# Values estimated by a neural network for possibly hypothetical materials

According to ML-HSE06, orthorhombic CsAl₃GeSb₂ (Ama2) has a heat of formation of -0.23 eV/atom.
According to ML-r²SCAN+rVV10, amorphous Se₈₆Ge₇Sb₇ (remark: a learned potential made the glass) has a mass density ρm of 4.38 g/cm³.